Surrogate-model predictions

compound & theory & ideal work of separation [J/m^2] \\
\hline
I4/mcm Ta2Si(112) on R-3m Sb(01-15) & estimated r2SCAN+rVV10 & 2.7 \\